Estimated by a model fitted to DFT

Formula	Method	Interface separation energy [J/m²]
film of VRh3(100) (Pm-3m) on LuMg(100) (Pm-3m)	surrogate r2SCAN+rVV10	4.49
film of HfB2(0001) (P6/mmm) on Pt3Si(11-1) (C2/m)	surrogate r2SCAN+rVV10	5.68
Fm-3m KCl(110) on R-3m KYS2(10-14)	surrogate r2SCAN+rVV10	0.36
film of WN(10-10) (P-6m2) on Ni3Si(110) (Pm-3m)	surrogate r2SCAN+rVV10	3.16